{"formula": "Cu2Ga2TeS3", "sg": "C2, no. 5", "case": "substitutional chromium on the gallium site", "xc": "ML-HSE06", "remark": "further charges may be stable", "(0/−) thermodynamic transition level above the valence band edge [eV]": 0.92}